Within ML-r²SCAN, SrPd4Ba6 in P-6m2 is found to have an inverse volume compressibility of 22 GPa.
Within ML-r²SCAN shifted to the HSE06 gap, CaHf4O9 in P4/n is found to have an ordinary index n_o at 589 nm (E ⊥ c) of 2.08.
Within ML-r²SCAN shifted to the HSE06 gap, SrNiSnF6 in P312 is found to have an ordinary index n_o at 589 nm (E ⊥ c) of 1.63.
MgBr2 in R-3m was studied in ML-r²SCAN+U+rVV10, where its vibrational free energy at 600 K equals -179 meV per atom.
Within ML-r²SCAN+rVV10, Ti3HgPdS11 in P21/m (calculated at 300 K) is found to have a median lifetime of heat-carrying phonons of 5.1 ps.
Pnma BaI2(100) on Cmc21 Gd3GaO6(110) was studied in ML-r²SCAN+rVV10 with HSE06 band edges (remark: 4f levels left out), where its conduction band offset E_c(BaI2) − E_c(Gd3GaO6) equals -1.02 eV.
Na3WO4I in P4/nmm was studied in ML-r²SCAN, where its electron-polaron mass m_pol equals 1.67 m_0.
InCo2GaN in Cmcm was studied in ML-r²SCAN, where its crystallographic density D_x equals 8.16 g/cm3.